Properties predicted by machine learning:

## tetragonal CaRhSb2 (space group P4/nmm, No. 129), Ca_{i} migration, path: the easiest
ML-r²SCAN on a learned potential's paths results
migration energy barrier: 0.41 eV